Learned estimates of DFT results (not first-principles results)

Calculations on RbGaTe₂ in C2/m, monoclinic with ML-r2SCAN+rVV10 shifted to the HSE06 gap yield an optical birefringence (λ → ∞) of 0.226.
With ML-r2SCAN+U, we obtain for GeWF6 in R-3 a predicted band gap volume deformation potential of 0.57 eV.